Crystal & Space group & System & Theory & Formation energy of a close antisite pair [eV] \\
\hline
MoSi2 & P6422 & Si and Mo on each other's sites, charge: 0 & ML-r2SCAN meta-GGA & 5.06 \\
LiScGe & P4/nmm & Sc and Li on each other's sites, charge: 0 & ML-r2SCAN meta-GGA & 1.39 \\
Ti₉Se₂ & Pbam & Se and Ti on each other's sites, charge: 0 & ML-r2SCAN meta-GGA & 1.89 \\
SrCo₇O₈ & P3m1 & Sr and Co on each other's sites, charge: 0 & ML-r2SCAN meta-GGA & 1.73 \\
orthorhombic indium molybdate & - & In and Mo on each other's sites, charge: 0 & ML-r2SCAN meta-GGA & 4.96 \\
Mn₃Cu₆Si₃P₂S₂O₁₂ & Pmn2₁ & Cu and Mn on each other's sites, charge: 0 & ML-r2SCAN meta-GGA & 0.56 \\
CeNi₄Ga & Cmmm & Ga and Ni on each other's sites, charge: 0 & ML-r2SCAN meta-GGA & 0.76 \\
Bi₂PdTe₄ & R3̄m & Bi and Pd on each other's sites, charge: 0 & ML-r²SCAN+rVV10 & 0.80 \\
CoSi & Pm-3m & Co and Si on each other's sites, charge: 0 & ML-r2SCAN meta-GGA & 2.50 \\
Hf₅CN₄ & R3̄m & C and N on each other's sites, charge: 0 & ML-r2SCAN meta-GGA & -0.14 \\
W₃Se₁₀ & C2 & W and Se on each other's sites, charge: 0 & ML-r²SCAN+rVV10 & 6.41 \\
nickel(II) telluride (NiTe) & P4₂/m & Ni and Te on each other's sites, charge: 0 & ML-r2SCAN meta-GGA & 3.63 \\
chromium molybdate (Cr₂Mo₃O₁₂) & Pbcn & Mo and Cr on each other's sites, charge: 0 & ML-r²SCAN+U & 2.55 \\
MgTi₂C & R3̄m & Mg and Ti on each other's sites, charge: 0 & ML-r2SCAN meta-GGA & 1.99 \\
Mg₄As₆N₁₂S & I4̄3m & N and S on each other's sites, charge: 0 & ML-r2SCAN meta-GGA & 4.21 \\
ordered AlSb₀.₅As₀.₅ & P4̄m2 & As and Sb on each other's sites, charge: 0 & ML-r²SCAN+rVV10 & -0.22 \\